# Values estimated by a neural network for possibly hypothetical materials (not calculations)

Pt (111)–KBr (110) (rock salt structure) interface
functional: ML-r2SCAN+rVV10 with HSE06 band edges
electron injection barrier: 2.92 eV